Estimates, from a fitted model

Columns: ML-estimated bulk modulus B [GPa]; ML-estimated enthalpy of formation ΔH_f [eV/at.]; ML-estimated average atomic volume [Å³/atom]
CaGaH5 (Pna21): 30 -0.22 10.96
BInS3: 41 -0.62 20.0
PrMn0.85In0.15O3: 150 -2.93 12.28
FeGe3: 110 -0.04 15.57
Ba2CaO8Rb2Ru2: 72 -2.15 16.43
EuS2As1.99Ge0.01: 33 -1.09 24.5
Al2La2O7Sr: 160 -3.62 12.10
FeF2.91H0.09: 24 -2.51 12.79
C0.99N0.01: 380 -0.02 6.12
Cr0.94Al0.06F3: 34 -3.03 11.81
Ta0.04W0.96B: 370 -0.39 10.29
B2LaO2: 120 -2.42 12.43
InNTa2 (No. 194): 200 -0.64 14.91
Zn0.92Fe0.08O: 140 -1.78 11.96
Fe2Ga4Te9 (No. 55): 31 -0.38 28.5
Te2P2O5: 26 -1.61 17.05
SrSm2Ga2O7: 160 -3.11 12.46
Fe0.735Ni0.315Te: 45 -0.21 20.4
InCu0.3Fe2.7: 120 0.05 13.96
RhSi3Sr: 100 -0.61 18.06
B2CPd2Tb: 180 -0.55 12.61
C4Cr: 190 0.16 8.32
Zn0.95Be0.05Te: 52 -0.59 27.7
CoCuFe: 150 0.02 11.71
FGeN: 65 -1.23 12.82
FeTe3: 56 -0.15 24.9
Hf0.5Sc0.17F3.83 (No. 221): 23 -3.08 15.48
VCoNi: 200 -0.15 11.53
NaReSe4: 22 -0.48 25.3
CeI2P2 (No. 139): 23 -1.14 30.9
CeCo4Ge12: 110 -0.28 16.24
V3.02Ga0.98: 150 -0.25 14.09